A fitted model's guesses for materials that may not exist:

- Ti2SbN (P63/mmc): ML-r2SCAN predicted bandgap energy 0.00 eV
- Ga10Si2P7 (I-4m2): ML-r2SCAN predicted bandgap energy 0.00 eV
- CaZr3As8 (P-6m2): ML-r²SCAN+rVV10 predicted bandgap energy 0.00 eV
- Si2C3H6Cl4 (Pc): ML-r²SCAN+rVV10 predicted bandgap energy 5.57 eV
- Ac3PtGe3 (Imm2): ML-r2SCAN predicted bandgap energy 0.00 eV
- Na4Sc3MnPd (C2/m): ML-r2SCAN predicted bandgap energy 0.00 eV
- TlClBr2 (R-3m): ML-r²SCAN+rVV10 predicted bandgap energy 1.74 eV
- Al8InZr2 (C2/m): ML-r2SCAN predicted bandgap energy 0.00 eV
- Y3GaTe2 (I4/mmm): ML-r2SCAN predicted bandgap energy 0.00 eV
- Sb5Te3 (C2/m): ML-r²SCAN+rVV10 predicted bandgap energy 0.00 eV
- C30H28Cu2P6O12 (P-1): ML-r²SCAN+rVV10 predicted bandgap energy 2.42 eV
- Ti2Nb6Mn (C2/m): ML-r2SCAN predicted bandgap energy 0.00 eV